Compound; Theory; Remark; Unrelaxed W_ad [J m-2]
Sr3Ti gate electrode on ZrO2; ML-r2SCAN meta-GGA; a learned potential made the glass; 3.38
LuTa gate electrode on HfSiO4, with 7 O/nm² at the interface; ML-r2SCAN meta-GGA; a learned potential made the glass; 2.53
Cu3Nb gate electrode on Al2O3; ML-r2SCAN meta-GGA; a learned potential made the glass; 1.18
crystalline NbTaC2 on amorphous SiO2; ML-r2SCAN meta-GGA; a learned potential made the glass; 0.94
Cd gate electrode on HfO2; ML-r2SCAN meta-GGA; a learned potential made the glass; 0.47
crystalline RuC gate electrode on SiO2; ML-r2SCAN meta-GGA; a learned potential made the glass; 0.67
crystalline TaWN2 gate electrode on Al2O3; ML-r2SCAN meta-GGA; a learned potential made the glass; 1.18
Zr3Al on amorphous HfO2; ML-r2SCAN meta-GGA; a learned potential made the glass; 3.33